Compound	Space group	Case	Theory	Remark	Result
a-(SiO$_2$)$_{0.802}$(Ta$_2$O$_5$)$_{0.198}$	-	-	ML-r2SCAN meta-GGA	a learned potential made the glass	static k value 6.8
SrYO$_2$(O$_2$)	Cm	(010) surface plane	ML-r2SCAN meta-GGA	-	ionization energy 4.6 eV
trigonal Sc$_2$C(01-11) deposited on rhombohedral NaLuS$_2$(10-14)	-	-	ML-r2SCAN+rVV10 with HSE06 band edges	this method failed a lab check	Φ$_{Bn}$ 0.3 eV
MgHfCu$_2$	Fm-3m	-	ML-r2SCAN meta-GGA	-	estimated E$_{gap}$ 0.0 eV
ScSi on top of CdS(10-10)	-	-	ML-r2SCAN meta-GGA	-	energy per unit interface area -1.2 J m-2
NbIr on top of H-terminated diamond(111)	-	-	ML-r2SCAN with HSE06 band edges	this method failed a lab check	Φ$_{Bn}$ 4.4 eV
amorphous Sc11Ge27Se62	-	-	an ML model of a learned potential	-	mass per unit volume 4.2 g/cm³
CsK$_3$HCl$_3$(110) surface	I4/mcm	from the bulk band edges	ML-HSE06 hybrid DFT	-	ionization energy 5.0 eV
layered antiperovskite Na$_4$OI$_2$(001) on a perovskite CaSnO$_3$(010) substrate	-	-	ML-r2SCAN+rVV10	this method failed a lab check	work of separation W$_{sep}$ 0.7 J m-2
InAs/In$_{0.0625}$Al$_{0.9375}$N$_{0.75}$Sb$_{0.25}$ heterojunction, pseudomorphic on InAs(001)	-	-	ML-HSE06 + spin-orbit coupling	this method failed a lab check	E$_v$(first layer) - E$_v$(second layer) 0.4 eV
Mg$_3$BeS$_4$(102) surface	I-42m	from the bulk band edges	ML-r2SCAN meta-GGA	-	ionization energy 6.7 eV
Pb(SeCN)I	Pnma	-	ML-r2SCAN meta-GGA	-	m$_h$* 1.2 mₑ
P6/mmm La10Si8O3(10-10) on R-3c Al2O3(11-23)	-	-	ML-r2SCAN+rVV10 with HSE06 band edges	this method failed a lab check	Φ$_{Bn}$ 3.5 eV
Al$_{27}$BiP$_{26}$	F-43m	-	ML-r2SCANh	-	ε$_∞$ 7.3
cubic ZrRh$_3$(110) deposited on orthorhombic LaGaO$_3$(100)	-	-	ML-r2SCAN+rVV10 with HSE06 band edges	this method failed a lab check	Φ$_{Bn}$ 2.1 eV
Tm$_3$Rh$_2$Zn$_2$(230) surface	Pbcm	-	ML-r2SCAN meta-GGA	-	surface formation energy 1.4 J m-2
amorphous SiO$_2$/HfO$_2$ with a mixed-oxide dipole layer (75% Tb, 25% Sc)	-	-	ML-r2SCAN meta-GGA	a learned potential made the glass; this method failed a lab check; the HfO2 is largely crystalline	shift in threshold voltage -0.36 V
Sr$_6$Tc$_3$Ge$_{10}$O$_{32}$	C2/m	Si$_{Ge}$ center, growth conditions giving the lowest defect formation energy	ML-r2SCAN with HSE06 band edges	further charges may be stable	formation energy with the Fermi level at midgap 0.2 eV
fcc Al(111) deposited on tetragonal SrS$_2$(001), lattice match 3	-	-	ML-r2SCAN+rVV10 with HSE06 band edges	this method failed a lab check	Φ$_{Bn}$ 1.6 eV
Hf$_4$InAg$_2$Te$_{10}$	R-3m	-	ML-r2SCAN+rVV10	-	unscreened plasma frequency 1.8 eV
WNiTi	Ama2	neutral Ni vacancy, Ni-rich	ML-r2SCAN meta-GGA	-	formation energy 2.3 eV
Pa9Fe3Co4Si15	Ccce	(110) surface	ML-r2SCAN meta-GGA	-	surface formation energy 1.8 J m-2
CdAl2Te4	I-4	N on Te's site	ML-HSE06 hybrid DFT	further charges may be stable	(-1/0) thermodynamic transition level above the valence band edge 0.3 eV
a-In$_{12}$As$_{30}$Se$_{58}$	-	-	ML-r2SCAN meta-GGA	a learned potential made the glass	static k value 15
YCu$_2$	Imma	-	ML-r2SCAN, quasi-harmonic to first order	-	r2SCAN-calculated average linear thermal expansivity at T = 300 K 15 10⁻⁶/K
Mg2GeTe2Se2	P-1	-	ML-HSE06 hybrid DFT	-	estimated E$_{gap}$ 1.4 eV
C15H17IO3	P-1	(110) surface	ML-r2SCAN meta-GGA	-	surface formation energy 0.0 J m-2
CsPuTlZnBr2Cl6	P-4	(101) surface	ML-r2SCAN+rVV10	-	ionization energy 6.8 eV
Dy$_4$RhSe$_3$	I4/mmm	-	ML-r2SCAN+rVV10	-	B$_0$ 81 GPa
Ir3Mo on amorphous SiO2	-	-	ML-r2SCAN meta-GGA	a learned potential made the glass; this method failed a lab check	effective work function (EWF) 4.7 eV
Ga$_4$SiSnBi$_4$Se$_{11}$(114) surface	P-4m2	-	ML-r2SCAN meta-GGA	-	ionization energy 5.1 eV
MnSb2S4	Pnma	-	ML-r2SCAN and PBEsol+U	-	static dielectric constant ε$_0$ 37